As24P35S41 glass (at.%) | ML-r2SCAN+rVV10 (remark: a learned potential made the glass) | Young's modulus: 18 GPa
Ta34In23Se30S13 glass (at.%) | ML-r2SCAN+rVV10 (remark: a learned potential made the glass) | Young's modulus: 55 GPa
Si0.78Ca0.22O1.38N0.26 glass | ML-r2SCAN+rVV10 (remark: a learned potential made the glass) | Young's modulus: 85 GPa
glassy Co43Nb37Fe20 (at.%) | ML-r²SCAN (remark: a learned potential made the glass; the modulus is about 15% above a fully relaxed glass's) | Young's modulus: 143 GPa
Hf45Si7Se48 glass (at.%) | ML-r2SCAN+rVV10 (remark: a learned potential made the glass) | Young's modulus: 74 GPa
(TeO2)0.547(TiO2)0.211(ZrO2)0.189(Ta2O5)0.053 glass | ML-r2SCAN+rVV10 (remark: a learned potential made the glass) | Young's modulus: 66 GPa
amorphous Sn83Bi17 oxide | ML-r2SCAN+rVV10 (remark: a learned potential made the glass) | Young's modulus: 109 GPa
(SnO2)0.734(Al2O3)0.183(MgO)0.083 glass | ML-r2SCAN+rVV10 (remark: a learned potential made the glass) | Young's modulus: 142 GPa